Properties predicted by machine learning for real and hypothetical materials (not simulated directly).

Q: What does ML-r²SCAN give for the (110) surface of Fe3Ru [Fm-3m]?
A: The S adsorption energy (r2SCAN) is -2.63 eV.

Q: What does ML-RPBE give for the TbNiSiH₂ (101̄0) surface [P6₃/mmc]?
A: The E_ad of N using RPBE is -0.65 eV.

Q: What does an ML model of the study of adsorption in HSE06+D4 (starting from r2SCAN's structures) give for the FeCo₃Ge (210) surface [P2₁3]?
A: The E_ads(H) from HSE06+D4 is -0.84 eV.

Q: What does an ML model of the study of adsorption in HSE06 (starting from r2SCAN's structures) give for the Zr₂Ga₂Co₃Cu₄ (110) surface [Fm3̄m]?
A: The adsorption energy E_ads of H at the HSE06 level is -1.07 eV.

Q: What does ML-RPBE give for the (110) surface of Fe2CrSi [Fm-3m]?
A: The *CH₃ adsorption energy ΔE from RPBE is 0.34 eV.

Q: What does ML-r²SCAN give for the VPd₅Au₆ (201) surface [Cmmm]?
A: The NH₃ adsorption energy (r2SCAN) is -1.15 eV.

Q: What does ML-RPBE give for the Fe₂Pt₃Au (001) surface [P4/mmm]?
A: The E_ad of N using RPBE is 1.87 eV.

Task: estimate the ML model of the study of adsorption in HSE06 (starting from r2SCAN's structures) result for the (10-14) surface of Fe [P63/mmc].
Answer: adsorption energy E_ads of H at the HSE06 level -0.75 eV

Q: What does an ML model of the study of adsorption in HSE06+D4 (starting from r2SCAN's structures) give for the Cu₄Ge₅ (100) surface [P4̄c2]?
A: The E_ads(Cl) from HSE06+D4 is -0.98 eV.

Q: What does an ML model of the study of adsorption in HSE06 (starting from r2SCAN+rVV10's structures) give for the (100) surface of HfC [Fm-3m]?
A: The adsorption energy E_ads of O at the HSE06 level is 0.32 eV.

Task: estimate the ML model of the study of adsorption in HSE06+D4 (starting from r2SCAN's structures) result for the MgRu₄Al₇ (101̄) surface [C2].
Answer: E_ads(O) from HSE06+D4 -1.44 eV

Task: estimate the ML model of the study of adsorption in HSE06 (starting from r2SCAN's structures) result for the (11-20) surface of MgAl2TcNiMo [R3m].
Answer: adsorption energy E_ads of C at the HSE06 level 1.78 eV